Estimates, from a fitted model

ML-estimated lattice parameter [Angstrom]:
Sc2Si3Ni (P6/mmm) | 5.658
hexagonal CrGd2 (P63/mmc, No. 194) | 6.135
hexagonal NYbZn (P63mc, No. 186) | 3.579
cubic WZr3 (Pm-3n, No. 223) | 5.794
hexagonal CeFGeO3 (P-62c, No. 190) | 7.31
Pr2Na3Cu9Co7 (P-6) | 6.95
NbSe1.7O0.3 (P63/mmc) | 3.909
rhombohedral B2K2O6Ti (R-3m, No. 166) | 5.364
cubic Li6.72Mg0.28TaP4 (Pa-3, No. 205) | 8.02
trigonal Bi2Cl3La (P-3m1, No. 164) | 6.40
tetragonal Mn2RbSe2 (I4/mmm, No. 139) | 4.441
cubic Cr3Ni0.72Ag0.28Pd0.91 (Pm-3m, No. 221) | 4.215
cubic B3CsEu4N6 (Im-3m, No. 229) | 7.06
cubic AgF3Pd (Pm-3m, No. 221) | 4.552
cubic CuSc0.7V1.3S4 (Fd-3m, No. 227) | 11.07
rhombohedral CCs3FS3 (R-3c, No. 167) | 10.89
cubic CaPr (Pm-3m, No. 221) | 4.038
hexagonal YAg1.88Mn0.12 (P63/mmc, No. 194) | 6.67
In0.71Y0.29NO0.026C0.06 (P63mc) | 5.373
rhombohedral Cu2MnO6Te (R3, No. 146) | 6.33
Sn2SbI5 (I4/mcm) | 7.86
PbSe0.52S0.48 (Fm-3m) | 5.896
tetragonal GdO8TbV2 (I41/amd, No. 141) | 7.20
hexagonal Er0.32Zn1.68O3 (P63cm, No. 185) | 6.94
hexagonal FeTiZr (P63/mmc, No. 194) | 5.691
trigonal As2BaSi2 (P-3m1, No. 164) | 5.860
K5HAl2N4 (P4/ncc) | 7.10
tetragonal Ge12MgPt4Yb7 (P4/m, No. 83) | 10.26
cubic Br6NaNiRb2 (Fm-3m, No. 225) | 10.08
hexagonal Zn1.5165Hg0.1685In2.21S5 (P63mc, No. 186) | 3.862